Machine-learning estimates for known or invented materials:

Sn3PdLa2 (No. 8) was studied in ML-r2SCAN, where its reflectance at 633 nm equals 55 %.
Mg3Na2F8 (No. 12) was studied in ML-r2SCAN, where its electron polaron coupling constant α equals 4.